Estimates, from a fitted model

ML-estimated c lattice parameter [Å]:
Al3BaLiMnO8 (space group I4/mmm): 13.98
Tl0.94Lu1.8Yb1.2Se3 (space group P63/m): 9.16
hexagonal BaFeCO₃F₂ (space group #176): 10.86
rhombohedral ZnTe₃As (space group #148): 17.74
Bi1.88Sb0.12Te2S (space group R-3m): 33.99
rhombohedral Ca₂H₄Br₅Se₄C₆ (space group #148): 12.56
tetragonal SrNi₂N₂ (space group #140): 9.97
RbBrO4 (space group I41/amd): 11.91
LaAu0.991Sn1.8Pb0.2 (space group P4/nmm): 10.72
rhombohedral Ce₂Te₃H₆O₁₂ (space group #161): 9.63
tetragonal Co₀.₅Ga₀.₅Sb₂O₄F₀.₄₉ (space group #135): 8.06
rhombohedral Sr₂C (space group #166): 15.98
rhombohedral SrV₆S₈ (space group #148): 10.51
hexagonal YbCO₃F (space group #190): 7.14
tetragonal KBe₀.₁Mg₀.₉Sb (space group #129): 9.34
tetragonal AlPd₅Cl₂ (space group #139): 14.76